Q: What does ML-r2SCAN+rVV10 give for amorphous IGZO (In:Ga:Zn = 64:23:13) (remark: a learned potential made the glass)?
A: The elastic modulus is 108 GPa.

Q: What does ML-r2SCAN+rVV10 give for amorphous Sb-Si-Se (45 at.% Si and 9 at.% Se, balance Sb) (remark: a learned potential made the glass)?
A: The elastic modulus is 50.1 GPa.

Task: estimate the ML-r2SCAN+rVV10 result for amorphous HfAlSiON (29.5 at.% Hf, 5.5 at.% Al, 4.3 at.% Si, 30.3 at.% O and 30.3 at.% N) (remark: a learned potential made the glass).
Answer: elastic modulus 165 GPa

Q: What does ML-r2SCAN+rVV10 give for amorphous Sn45Ta34Zn21 oxide (remark: a learned potential made the glass)?
A: The elastic modulus is 111 GPa.

Task: estimate the ML-r2SCAN+rVV10 result for amorphous Se-Ge-As (32 at.% Ge and 28 at.% As, balance Se) (remark: a learned potential made the glass).
Answer: elastic modulus 27.1 GPa

Q: What does ML-r2SCAN+rVV10 give for amorphous As-Ge-Ga (24 at.% Ge and 11 at.% Ga, balance As) (remark: a learned potential made the glass)?
A: The elastic modulus is 48.8 GPa.

Task: estimate the ML-r²SCAN result for amorphous Co-Si-B-Cu (8 at.% Si, 7 at.% B and 5 at.% Cu, balance Co) (remark: a learned potential made the glass; the modulus is about 15% above a fully relaxed glass's).
Answer: elastic modulus 157 GPa

Q: What does ML-r²SCAN give for amorphous Zr-Mo-Ni (38 at.% Mo and 7 at.% Ni, balance Zr) (remark: a learned potential made the glass; the modulus is about 15% above a fully relaxed glass's)?
A: The elastic modulus is 84 GPa.

Q: What does ML-r2SCAN+rVV10 give for amorphous B51Zr26Si23 oxide (remark: a learned potential made the glass)?
A: The elastic modulus is 59 GPa.

Task: estimate the ML-r2SCAN+rVV10 result for amorphous PYON (32.6 at.% P, 1 at.% Y, 33.2 at.% O and 33.2 at.% N) (remark: a learned potential made the glass).
Answer: elastic modulus 122 GPa

Q: What does ML-r²SCAN give for amorphous P60Co16B24 (remark: a learned potential made the glass; the modulus is about 15% above a fully relaxed glass's)?
A: The elastic modulus is 112 GPa.

Task: estimate the ML-r2SCAN+rVV10 result for amorphous Te-Se-Sb (34 at.% Se and 27 at.% Sb, balance Te) (remark: a learned potential made the glass).
Answer: elastic modulus 20.1 GPa

Task: estimate the ML-r2SCAN+rVV10 result for amorphous silicon yttrium hafnium oxide (Y/(Si+Y+Hf) = 0.27, Hf/(Si+Y+Hf) = 0.24) (remark: a learned potential made the glass).
Answer: elastic modulus 95 GPa

Task: estimate the ML-r2SCAN+rVV10 result for amorphous Si81N19 at 2.551 g/cm³ (remark: a learned potential made the glass).
Answer: elastic modulus 140 GPa

Q: What does ML-r2SCAN+rVV10 give for amorphous Se87Ta13 oxide (remark: a learned potential made the glass)?
A: The elastic modulus is 44.1 GPa.

Q: What does ML-r²SCAN give for amorphous Mo-Ga-Cr-Nb (37 at.% Ga, 13 at.% Cr and 12 at.% Nb, balance Mo) (remark: a learned potential made the glass; the modulus is about 15% above a fully relaxed glass's)?
A: The elastic modulus is 140 GPa.

Q: What does ML-r2SCAN+rVV10 give for amorphous Se-In-Sn-Ge (20 at.% In, 9 at.% Sn and 6 at.% Ge, balance Se) (remark: a learned potential made the glass)?
A: The elastic modulus is 27.3 GPa.

Q: What does ML-r2SCAN+rVV10 give for amorphous Sb-Se-Te (39 at.% Se and 21 at.% Te, balance Sb) (remark: a learned potential made the glass)?
A: The elastic modulus is 19.9 GPa.

Task: estimate the ML-r2SCAN+rVV10 result for amorphous Hf50Nb43Ta7 oxide (remark: a learned potential made the glass).
Answer: elastic modulus 106 GPa

Task: estimate the ML-r2SCAN+rVV10 result for amorphous Mg69Hf19Ag12 oxide (remark: a learned potential made the glass).
Answer: elastic modulus 123 GPa

Task: estimate the ML-r2SCAN+rVV10 result for amorphous Hf-Si-O (cation ratio Hf:Si = 80:20) (remark: a learned potential made the glass).
Answer: elastic modulus 130 GPa

Q: What does ML-r2SCAN+rVV10 give for amorphous tin zinc silicon indium oxide (Zn/(Sn+Zn+Si+In) = 0.26, Si/(Sn+Zn+Si+In) = 0.17, In/(Sn+Zn+Si+In) = 0.06) (remark: a learned potential made the glass)?
A: The elastic modulus is 108 GPa.

Task: estimate the ML-r2SCAN+rVV10 result for amorphous Ta50Se50 oxide (remark: a learned potential made the glass).
Answer: elastic modulus 63 GPa

Q: What does ML-r2SCAN+rVV10 give for amorphous Al79La12Si9 oxide (remark: a learned potential made the glass)?
A: The elastic modulus is 127 GPa.

Task: estimate the ML-r2SCAN+rVV10 result for amorphous SiSrCaBON (24.8 at.% Si, 6.9 at.% Sr, 4.9 at.% Ca, 4.1 at.% B, 42.7 at.% O and 16.6 at.% N) (remark: a learned potential made the glass).
Answer: elastic modulus 83 GPa

Task: estimate the ML-r²SCAN result for amorphous Co-Zr-B (14 at.% Zr and 10 at.% B, balance Co) (remark: a learned potential made the glass; the modulus is about 15% above a fully relaxed glass's).
Answer: elastic modulus 145 GPa

Task: estimate the ML-r²SCAN result for amorphous Co-B-P-Nb (28 at.% B, 8 at.% P and 7 at.% Nb, balance Co) (remark: a learned potential made the glass; the modulus is about 15% above a fully relaxed glass's).
Answer: elastic modulus 206 GPa

Task: estimate the ML-r2SCAN+rVV10 result for amorphous TaPMgON (26 at.% Ta, 4.9 at.% P, 2 at.% Mg, 43 at.% O and 24.2 at.% N) (remark: a learned potential made the glass).
Answer: elastic modulus 121 GPa

Q: What does ML-r2SCAN+rVV10 give for amorphous Hf-Y-C-N (23 at.% Y, 19 at.% C and 10 at.% N, balance Hf, 2.307 g/cm3) (remark: a learned potential made the glass)?
A: The elastic modulus is 107 GPa.

Q: What does ML-r2SCAN+rVV10 give for amorphous Se-Zr-In-Te (22 at.% Zr, 19 at.% In and 11 at.% Te, balance Se) (remark: a learned potential made the glass)?
A: The elastic modulus is 36.4 GPa.

Task: estimate the ML-r2SCAN+rVV10 result for amorphous Zr63Hf37 oxynitride with 38% N (remark: a learned potential made the glass).
Answer: elastic modulus 154 GPa

Task: estimate the ML-r²SCAN result for amorphous Ir-B-Ta (27 at.% B and 9 at.% Ta, balance Ir) (remark: a learned potential made the glass; the modulus is about 15% above a fully relaxed glass's).
Answer: elastic modulus 187 GPa